Hf(0001) (P63/mmc)/KH(100) (Fm-3m) contact | ML-r²SCAN+rVV10 with HSE06 band edges (remark: this method failed a lab check) | electron injection barrier: 0.7 eV
Zr(0001) (P63/mmc)/Ba3SiO5(001) (I4/mcm) contact | ML-r²SCAN+rVV10 with HSE06 band edges (remark: this method failed a lab check) | electron injection barrier: 2.1 eV
P63/mmc Re(10-10) on P-1 HfZrO4(110) [baddeleyite (110)] | ML-r²SCAN+rVV10 with HSE06 band edges (remark: this method failed a lab check) | electron injection barrier: 1.7 eV
YZn(110) (Pm-3m)/Ba2Bi2O5(100) (P21/c) contact | ML-r²SCAN+rVV10 with HSE06 band edges (remark: this method failed a lab check) | electron injection barrier: 0.3 eV
CoGe(110) (C2/m)/Rb2O(111) (Fm-3m) contact | ML-r²SCAN+rVV10 with HSE06 band edges (remark: this method failed a lab check) | electron injection barrier: 2.0 eV
Nb(110) (Im-3m)/FeSi(100) (P213) contact | ML-r²SCAN+rVV10 with HSE06 band edges (remark: this method failed a lab check) | electron injection barrier: 0.8 eV
Mo2B(101) (I4/mcm)/Cu2S(102) (P43212) contact | ML-r²SCAN+rVV10 with HSE06 band edges (remark: this method failed a lab check) | electron injection barrier: 0.7 eV
YZn(100) (Pm-3m)/PbSe(110) (Fm-3m) contact | ML-r²SCAN+rVV10 with HSE06 band edges (remark: this method failed a lab check) | electron injection barrier: -0.2 eV